Compound  Symmetry  Case  Theory  Remark  Result
Pr2CO5  P21/c  neutral Pr monovacancy (VPr), Pr-rich limit  ML-DFT (r2SCAN)  -  formation enthalpy 13.39 eV
Co0.69W0.17Na0.07Zr0.07 glass  -  -  ML-DFT (r2SCAN)  a learned potential made the glass  mass per unit volume 10.11 g cm⁻³
Hg2As3Cl  C2/c  (11-1) surface, from the bulk band edges  ML-hybrid DFT (HSE06)  -  ionization potential (IP) 5.78 eV
BaBe13  Fm-3c  -  ML-DFT (r2SCAN)  -  plasma frequency ωp 2.83 eV